Machine-learning estimates, not calculations

With ML-predicted r2SCAN+rVV10, we obtain for P42/mnm MgF2(110) on Pm-3m BaZrO3(110) an ideal work of separation (W_sep) of 0.9 J m-2. With ML-predicted r2SCAN+rVV10, we obtain for the Rb₂TeCl₆(100) [Fm3̄m]/Ba₄As₂O(001) [I4/mmm] interface an ideal work of separation (W_sep) of 0.3 J m-2. With ML-predicted r2SCAN+rVV10, we obtain for the Ca₂SnO₄(101) [Pbam]/Ca₄P₂O(001) [I4/mmm] interface an ideal work of separation (W_sep) of 1 J m-2. With ML-predicted r2SCAN+rVV10, we obtain for the interface between Tl(0001) and fluorite-structured NiSi₂(111) (remark: this method has passed no lab check, and failed one on pairs that react) a separation work of 1.2 J m-2. Calculations on the interface between Tl(0001) and FeB-structured TiB(210) with ML-predicted r2SCAN+rVV10 (remark: this method has passed no lab check, and failed one on pairs that react) yield a separation work of 1.7 J m-2. With ML-predicted r2SCAN+rVV10, we obtain for the Na₂Se(111) [Fm3̄m]/ZrS₂(0001) [P3̄m1] interface an ideal work of separation (W_sep) of 0.3 J m-2. With ML-predicted r2SCAN+rVV10, we obtain for the NbN(101̄2) [P6̄m2]/Mg₂V₂O₇(001) [P1̄] interface (remark: this method failed a lab check: work of separation) an ideal work of separation (W_sep) of 2.3 J m-2. With ML-predicted r2SCAN+rVV10, we obtain for the TaGe₂(0001) [P6₂22]/Th₂N₂Te(102) [I4/mmm] interface (remark: this method failed a lab check: work of separation) an ideal work of separation (W_sep) of 1.3 J m-2. Calculations on the AgGaTe₂(110) [I4̄2d]/MgH₂(100) [P4₂/mnm] interface with ML-predicted r2SCAN+rVV10 yield an ideal work of separation (W_sep) of 0.6 J m-2. Calculations on the TiGa₃(112) [I4/mmm]/Au(110) [Fm3̄m] interface with ML-predicted r2SCAN+rVV10 yield an ideal work of separation (W_sep) of 2.3 J m-2. Calculations on the PtS(001) [P4₂/mmc]/ZnP₂(001) [P4₃2₁2] interface with ML-predicted r2SCAN+rVV10 yield an ideal work of separation (W_sep) of 1.1 J m-2. With ML-predicted r2SCAN+rVV10, we obtain for the Pb(110) [Fm3̄m]/NbFeSb(110) [F4̄3m] interface (remark: this method failed a lab check: work of separation) an ideal work of separation (W_sep) of 1.7 J m-2. With ML-predicted r2SCAN+rVV10, we obtain for the RbLuSe₂(0001) [R3̄m]/BaMoO₄(112) [I4₁/a] interface an ideal work of separation (W_sep) of 0.3 J m-2. Calculations on Fm-3m Ir(100) on R-3m SrNiF6(10-10) with ML-predicted r2SCAN+rVV10 (remark: this method failed a lab check: work of separation) yield an ideal work of separation (W_sep) of 1.4 J m-2. With ML-predicted r2SCAN+rVV10, we obtain for Pm-3m CoGa(110) on Fm-3m KH(100) (remark: this method failed a lab check: work of separation) an ideal work of separation (W_sep) of 0.5 J m-2. With ML-predicted r2SCAN+rVV10, we obtain for the Hf₅Si₃(101̄1) [P6₃/mcm]/Sc₅Ge₃(101̄0) [P6₃/mcm] interface an ideal work of separation (W_sep) of 2.9 J m-2. Calculations on Pnma Co2Si(101) on Pnma IrGe(001) with ML-predicted r2SCAN+rVV10 yield an ideal work of separation (W_sep) of 3.8 J m-2. With ML-predicted r2SCAN+rVV10, we obtain for the interface between Be(0001) and orthorhombic perovskite-structured LaGaO₃(010) (remark: this method failed a lab check: a work of adhesion's change between two substrates) a separation work of 2.1 J m-2. Calculations on the TiSi₂(010) [Fddd]/KSmS₂(0001) [R3̄m] interface with ML-predicted r2SCAN+rVV10 (remark: this method failed a lab check: work of separation) yield an ideal work of separation (W_sep) of 0.3 J m-2. Calculations on Cmcm HfTe5(010) on I4/m Ti4O5(101) with ML-predicted r2SCAN+rVV10 yield an ideal work of separation (W_sep) of 1.8 J m-2. Calculations on the Sm(0001) [P6₃/mmc]/Al₂O₃(0001) [R3̄c] interface with ML-predicted r2SCAN+rVV10 (remark: this method failed a lab check: work of separation) yield an ideal work of separation (W_sep) of 1.9 J m-2. With ML-predicted r2SCAN+rVV10, we obtain for the InSb(111)A [F4̄3m]/RuAl₂(001) [Fddd] interface an ideal work of separation (W_sep) of 1.7 J m-2. Calculations on the LuMg(110) [Pm3̄m]/V₃B₄(001) [Immm] interface with ML-predicted r2SCAN+rVV10 yield an ideal work of separation (W_sep) of 3.5 J m-2. Calculations on the Ni₃Sn₄(001) [C2/m]/Cr₃C₂(100) [Pnma] interface with ML-predicted r2SCAN+rVV10 yield an ideal work of separation (W_sep) of 3.4 J m-2. Calculations on the SrS(100) [Fm3̄m]/PbTiO₃(210) [P4mm] interface with ML-predicted r2SCAN+rVV10 yield an ideal work of separation (W_sep) of 1.1 J m-2. With ML-predicted r2SCAN+rVV10, we obtain for the In(101) [I4/mmm]/Nb₄N₅(100) [I4/m] interface an ideal work of separation (W_sep) of 1.4 J m-2. Calculations on the Pt₃Ge(101) [I4/mcm]/In(001) [I4/mmm] interface with ML-predicted r2SCAN+rVV10 yield an ideal work of separation (W_sep) of 2.3 J m-2. With ML-predicted r2SCAN+rVV10, we obtain for the V₂GaC(0001) [P6₃/mmc]/K(100) [Im3̄m] interface an ideal work of separation (W_sep) of 0.9 J m-2. With ML-predicted r2SCAN+rVV10, we obtain for the interface between CuAu(101) and S-terminated 211 MAX-structured Ti₂SC(0001) (remark: this method has passed no lab check, and failed one on pairs that react) a separation work of 1.5 J m-2. Calculations on I4/mmm In(110) on Im-3m Mo(111) with ML-predicted r2SCAN+rVV10 yield an ideal work of separation (W_sep) of 2.9 J m-2. Calculations on the ScNi₂(111) [Fd3̄m]/Ba₂SnO₄(001) [I4/mmm] interface with ML-predicted r2SCAN+rVV10 (remark: this method failed a lab check: work of separation) yield an ideal work of separation (W_sep) of 1.8 J m-2. With ML-predicted r2SCAN+rVV10, we obtain for the Sn(110) [I4₁/amd]/RuGa₂(001) [Fddd] interface (remark: this method failed a lab check: work of separation) an ideal work of separation (W_sep) of 2.1 J m-2.